1. Li3Mn2AsO6 (space group C2/m), (010) surface, from the bulk band edges: ML-r2SCAN+U ionization energy 4.70 eV
2. C8H5F6NO4S2 (110) (space group Fdd2, no. 43), from the bulk band edges: ML-r2SCAN+rVV10 ionization energy 7.06 eV
3. Gd2H4Se (01-18) (space group R-3m, no. 166), from the bulk band edges: ML-HSE06 ionization energy 4.72 eV
4. Y3ScAgIrO8 (100) (space group C2, no. 5), from the bulk band edges: ML-HSE06 ionization energy 4.41 eV